Estimated by a model fitted to DFT

At the ML-r2SCAN+rVV10 level, Fm-3m Co2FeAl (111)/Pnnm Zr2Se (100) shows a work of separation W_sep of 3.01 J/m². At the ML-r2SCAN+rVV10 level, Fm-3m Pt (111)/P3121 AlAsO4 (01-12) (remark: this method failed a lab check: work of separation) shows a work of separation W_sep of 1.47 J/m². At the ML-r2SCAN+rVV10 level, P63/mmc Co(10-10) on Fd-3m Si(111) (remark: this method failed a lab check: work of separation) shows a work of separation W_sep of 3.64 J/m². At the ML-r2SCAN+rVV10 level, Pbam Ru5Si3 (010)/P6/mmm YSi2 (10-11) shows a work of separation W_sep of 3.61 J/m².